At the ML-r2SCAN meta-GGA level, Sb/Bi site exchange in Bi5Sb2O12 (space group Pmma) (charge: 0) shows a formation energy of a pair of neighbouring anti-site defects of 0.32 eV.
According to ML-r2SCAN meta-GGA, Sn/Si site exchange in Cd2SnSiP4 (space group I-4) (charge: 0) has a formation energy of a pair of neighbouring anti-site defects of 0.14 eV.
At the ML-r2SCAN+rVV10 level, Ta/Li site exchange in LiTaSe2 (space group P-421m) (charge: 0) shows a formation energy of a pair of neighbouring anti-site defects of 3.35 eV.
At the ML-r2SCAN meta-GGA level, Cr/Ni site exchange in Cr22CoNi7 (space group P2/m) (charge: 0) shows a formation energy of a pair of neighbouring anti-site defects of 0.11 eV.
According to ML-r2SCAN+rVV10, Te/Cd site exchange in Cd4Te2SeS (space group R3m) (charge: 0) has a formation energy of a pair of neighbouring anti-site defects of 3.36 eV.
At the ML-r2SCAN meta-GGA level, C/B site exchange in CaB2C2 (space group I4/mcm) (charge: 0) shows a formation energy of a pair of neighbouring anti-site defects of 1.38 eV.
According to ML-r2SCAN meta-GGA, In/Sc site exchange in Sc6CoIn2 (space group P-62m) (charge: 0) has a formation energy of a pair of neighbouring anti-site defects of 1.43 eV.
According to ML-r2SCAN meta-GGA, Na/Re site exchange in Na3ReO4(OH)2 (space group P21/m) (charge: 0) has a formation energy of a pair of neighbouring anti-site defects of 5.53 eV.
According to ML-r2SCAN meta-GGA, La/Sc site exchange in La3ScO6 (space group Ia-3) (charge: 0) has a formation energy of a pair of neighbouring anti-site defects of -0.23 eV.
According to ML-r2SCAN+rVV10, Ag/Ta site exchange in AgTaP2Se6 (space group P1) (charge: 0) has a formation energy of a pair of neighbouring anti-site defects of 1.81 eV.
At the ML-r2SCAN meta-GGA level, Ge/Ir site exchange in SmIr2Ge2 (space group P4/nmm) (charge: 0) shows a formation energy of a pair of neighbouring anti-site defects of 1.70 eV.
According to ML-r2SCAN meta-GGA, Cu/Zn site exchange in Pd6Cu7Zn16 (space group Fm-3m) (charge: 0) has a formation energy of a pair of neighbouring anti-site defects of -0.02 eV.
At the ML-r2SCAN meta-GGA level, Ag/Ni site exchange in Sr2Ag2NiO2Se2 (space group I4/mmm) (charge: 0) shows a formation energy of a pair of neighbouring anti-site defects of 1.03 eV.
At the ML-r2SCAN meta-GGA level, Ca/Gd site exchange in CaGd4O7 (space group P-1) (charge: 0) shows a formation energy of a pair of neighbouring anti-site defects of 0.11 eV.
At the ML-r2SCAN meta-GGA level, Al/Ga site exchange in GaAl3O6 (space group P-1) (charge: 0) shows a formation energy of a pair of neighbouring anti-site defects of -0.01 eV.
According to ML-r2SCAN meta-GGA, Si/Mn site exchange in V2MnSi (space group Ama2) (charge: 0) has a formation energy of a pair of neighbouring anti-site defects of 1.35 eV.
At the ML-r2SCAN+rVV10 level, Ba and Y on each other's sites in BaY2O4 (space group C2/m) (charge: 0) shows a formation energy of a pair of neighbouring anti-site defects of 2.03 eV.
At the ML-r2SCAN meta-GGA level, Cu/Ti site exchange in Ti2Cu (space group P63/mmc) (charge: 0) shows a formation energy of a pair of neighbouring anti-site defects of 0.88 eV.
At the ML-r2SCAN+rVV10 level, P/Y site exchange in YP (yttrium(III) phosphide) (space group Fm-3m) (charge: 0) shows a formation energy of a pair of neighbouring anti-site defects of 10.44 eV.
At the ML-r2SCAN meta-GGA level, S/Cs site exchange in CsY2CuS4 (space group Cmcm) (charge: 0) shows a formation energy of a pair of neighbouring anti-site defects of 4.69 eV.
At the ML-r2SCAN meta-GGA level, Rh/Sn site exchange in Rh2Sn3 (space group P63/mmc) (charge: 0) shows a formation energy of a pair of neighbouring anti-site defects of 2.54 eV.
At the ML-r2SCAN+rVV10 level, Mg/Se site exchange in (H3O)2MgSe2(SO4)6·2H2O (space group P1) (charge: 0) shows a formation energy of a pair of neighbouring anti-site defects of 1.83 eV.
According to ML-r2SCAN meta-GGA, B/Nb site exchange in Nb3B3C (space group Cmcm) (charge: 0) has a formation energy of a pair of neighbouring anti-site defects of 9.76 eV.
At the ML-r2SCAN meta-GGA level, In/Ga site exchange in GaInP2 (space group R3m) (charge: 0) shows a formation energy of a pair of neighbouring anti-site defects of -0.19 eV.